Estimates, from a fitted model

The ML-estimated average volume per atom of C3H2KMnO7 has a value of 12.1 Å³.

The ML-estimated average volume per atom of KAl3Se2O6F6 has a value of 12.9 Å³.